P63/mmc AuSn(10-11) on Fm-3m MgO(100), fit 2 by ML-r2SCAN+rVV10 with HSE06 band edges (remark: this method failed a lab check) => electron barrier 3.93 eV
BaSnS3 (space group No. 62), point defect Ag(Sn) by an ML model of the study of a defect (r2SCAN, against HSE06's band edges) (remark: further charges may be stable) => defect's formation energy in mid-gap, under the growth that favours it 1.30 eV
TiAlAs2 (space group No. 62), neutral point defect V(Ti), Ti-rich regime by ML-DFT (r2SCAN) => formation energy 2.46 eV
P6_3mc CdSe(10-10)/P6_3/mmc MgMoN2(10-12) junction, lattice match 2 by ML-r2SCAN+rVV10 (remark: this method failed a lab check) => work of separation 1.17 J/m²
Sr3RhC4 (space group No. 12), neutral point defect V(Sr), Sr-rich regime by ML-DFT (r2SCAN) => formation energy 2.23 eV
YAs on AlN(000-1) by ML-DFT (r2SCAN) => interface energy 2.12 J/m²
SrAl6 (space group No. 187) by ML-DFT (r2SCAN) => mean linear thermal expansion at 300 K 16.2 ppm/K
non-crystalline Sr25.5Ba16Ti4.2Hf1.4O52.8 by ML-r2SCAN with HSE06's shift (remark: a learned potential made the glass; this method failed a lab check) => estimated Tauc gap 3.89 eV
MgH(OH) (space group P21) by ML-DFT (r2SCAN) => electronic permittivity by r2SCAN 2.53
non-crystalline B12.5Si11.4Al8.9Ti4.1O63.1 by ML-r2SCAN+rVV10 (remark: a learned potential made the glass) => formation energy -2.90 eV/atom
Zr3TaN4 (space group Pm-3m) by ML-r2SCAN, from the Fermi surface => mean plasma frequency 9.00 eV
IrGa/diamond(111) contact by ML-r2SCAN with HSE06 band edges (remark: this method failed a lab check) => electron barrier 4.43 eV